# Values estimated by a neural network for materials that may not exist (not calculations)

At the ML-r2SCAN+rVV10 with HSE06 band edges level, interstitial Se in Y2Se3 (C2/m) (remark: further charges may be stable) shows a donor level (+/0) above E_v of 0.29 eV.